Estimates for ideal, clean interfaces

formula	method	remark	interfacial work of separation [J m⁻²]
K3Sb (10-11) (P6_3/mmc) on a K3Bi (10-11) (P6_3/mmc) substrate	ML-predicted r²SCAN+rVV10	-	0.65
B-terminated TaB2 (0001)/TiAl (101) interface	ML-predicted r²SCAN+rVV10	this method has passed no lab check, and failed one on pairs that react	4.16
SrGd2O4 (001) (Pnma) on a TbN (100) (Fm-3m) substrate	ML-predicted r²SCAN+rVV10	-	1.03
TaC (100) (Fm-3m) on a B6P (10-11) (R-3m) substrate	ML-predicted r²SCAN+rVV10	this method failed a lab check: work of separation	2.04
TaS2 (0001) (P6_3/mmc) on a B13C2 (0001) (R-3m) substrate	ML-predicted r²SCAN+rVV10	-	2.31
LaRhO3 (100) (Pnma) on an Ag2SO4 (011) (Fddd) substrate	ML-predicted r²SCAN+rVV10	-	1.42
ZrAl3 (001) (I4/mmm) on a Fe (110) (Im-3m) substrate	ML-predicted r²SCAN+rVV10	-	3.87
Cu (100) (Fm-3m) on a Pd5B2 (201) (C2/c) substrate	ML-predicted r²SCAN+rVV10	-	3.29
TiRe (110) (Pm-3m) on a Co (110) (Fm-3m) substrate	ML-predicted r²SCAN+rVV10	-	5.11
rutile-type TiO2 (100)/Au (001) interface	ML-predicted r²SCAN+rVV10	this method failed a lab check: a work of adhesion's change between two substrates	0.5
CsF (100) (Fm-3m) on a CoF2 (100) (P4_2/mnm) substrate	ML-predicted r²SCAN+rVV10	-	0.33
CaZrO3 (001)/Au (001) interface	ML-predicted r²SCAN+rVV10	this method failed a lab check: a work of adhesion's change between two substrates	0.94